Estimates, from a fitted model

# ML-estimated shear modulus [GPa]; ML-estimated atomic volume [Å³]; ML-estimated bulk modulus B [GPa]
Al0.03Si0.97 is 54 21 91
NaFeBO3 is 37 10.8 86
Ba2Zn2Ga2W is 25 25 45.5
Ta6Al16Fe7 is 90 14.3 169
Al4 Ge3 is 40 20 72
K5P3Sn is 10 31 21.8
Al1 N4 Si1 W6 is 120 11.9 315
Ca1 K2 O2 is 25 18.6 49.9
Yb$_{0.01}$Tm$_{0.99}$ is 29 30 44.7
P$_{1.94}$Ta$_{0.06}$S$_{3}$ is 9 24 13.0
Cr1 V1 is 70 12.6 184
Pd1 Rh3 Y4 is 32 20 108
ScIr6As6 is 80 16.0 204
As$_{0.97}$Sb$_{0.03}$ is 29 22 40.2
P2$_{1}$/c BiC$_{3}$N$_{7}$H$_{2}$ is 14 12.7 23.1
Hg4In2Te8Zn is 15 33 33.5
Na$_{0.99}$Li$_{0.032}$Al$_{0.968}$Mn$_{0.01}$Ge$_{2}$O$_{6}$ is 65 11.0 113
B6 Sn1 is 80 10.1 136
Gd1 Ho2 O4 is 69 14.7 145
Zn0.33Na0.67Fe2As2 is 28 17.1 59
Cd1 Nd6 O10 is 55 15.4 136
Ge$_{0.997}$Te is 20 27 36.7
Au1 Ni4 Ta4 Tb1 W6 is 90 15.8 241
Mn$_{0.25}$Cr$_{0.75}$Ge$_{2}$ is 70 14.8 107
Cu1 Hf1 O8 V2 is 41 13.1 97
ZrSi7Ga8 is 53 17.7 88
Pm$\bar{3}$m Al$_{1.88}$Pt$_{2.12}$ is 76 14.4 195
Sb0.25As0.75 is 28 24 46.1
NbFeMo is 90 14.8 235
SiS$_{1.6}$Se$_{0.4}$ is 7.9 25 14.4
Au3 Mn1 is 38 16.5 135
In1 Nb1 Y4 is 31 28 60